# Machine-learning estimates for materials that may not exist (not first-principles results)

## Ba2Ag(PO4)2 (space group P21/m)
ML-r2SCAN+rVV10 results
mean electron mass: 3.9 electron masses

## MoO4Sr (space group P-1, triclinic)
ML-r2SCAN results
shear modulus: 25.5 GPa

## a-Se53In33Si14
ML-r2SCAN+rVV10 results
remark: a learned potential made the glass
formation energy: -0.49 eV/atom

## F6MnSr (space group R-3m, rhombohedral)
ML-r2SCAN+U results
shear modulus: 29.2 GPa

## a-Sb35Te33Ca18Ge14
ML-r2SCAN+rVV10 results
remark: a learned potential made the glass
density: 5.29 g/cm³

## (101) Al4CaRh2 surface (space group I4/mmm, tetragonal)
ML-r2SCAN results
work function: 3.19 eV

## a-SiO2/a-HfO2 heterostructure with a ternary oxide interlayer of 75 cation% Zr and 25 cation% Ge
ML-r2SCAN results
remark: a learned potential made the glass; this method failed a lab check; the HfO2 is largely crystalline
threshold shift: -0.095 V

## YPtAu2 (space group Pmmn)
ML-r2SCAN results
plasma frequency: 4.85 eV

## amorphous Ga10Ge19Si11Se60
ML-r2SCAN+D3 results
remark: a learned potential made the glass
formation energy: -0.33 eV/atom

## (010) Bi4SeY5 surface (space group Immm, orthorhombic)
an ML model of the study of adsorption in HSE06+D4 (starting from r2SCAN's structures) results
adsorption energy of OH by HSE06+D4: -1.39 eV

## (001) Al2Ni2Sc surface (space group P4/nmm, tetragonal)
ML-r2SCAN results
surface energy: 1.74 J/m²

## KMnP (space group P4/nmm, tetragonal), at 300 K
ML-r2SCAN results
isotopically pure lattice thermal conductivity: 6.6 W/(m K)